# Approximate values from a learned model for possibly hypothetical materials (not calculations)

compound  method  remark  valence band offset (first layer relative to the second layer) [eV]
In₀.₇₅Al₀.₂₅As₀.₅₆₂₅P₀.₄₃₇₅/In₀.₅₆₂₅Al₀.₄₃₇₅P, coherently strained to (001)-oriented In₀.₂₅Al₀.₇₅As  ML-HSE06 + SOC  this method failed a lab check  0.4
CdS0.625Se0.375/Si0.9375Ge0.0625 on Ge(110)  ML-HSE06 + SOC  this method failed a lab check  -0.9
GaAs₀.₆₈₇₅Sb₀.₃₁₂₅/Al₀.₈₇₅Ga₀.₁₂₅As₀.₉₃₇₅Sb₀.₀₆₂₅, coherently strained to (001)-oriented InP  ML-HSE06 + SOC  this method failed a lab check  0.6
Cd₀.₇₅Mg₀.₂₅Te/Hg₀.₆₂₅Mg₀.₃₇₅Te, coherently strained to (001)-oriented CdTe  ML-HSE06 + SOC  this method failed a lab check  -0.2
In₀.₆₂₅Ga₀.₃₇₅As₀.₆₈₇₅P₀.₃₁₂₅/In₀.₆₈₇₅Al₀.₃₁₂₅As, coherently strained to (001)-oriented GaSb  ML-HSE06 + SOC  this method failed a lab check  0.1
Zn0.75Mg0.25S/Hg0.625Cd0.3125Mg0.0625S on GaAs(001)  ML-HSE06 + SOC  this method failed a lab check  -0.6
In0.5625Ga0.4375As/InP0.625Sb0.375 on InP(001)  ML-HSE06 + SOC  this method failed a lab check  -0.4
In0.5625Ga0.4375As/AlP0.3125Sb0.6875 on GaSb(110)  ML-HSE06 + SOC  this method failed a lab check  0.0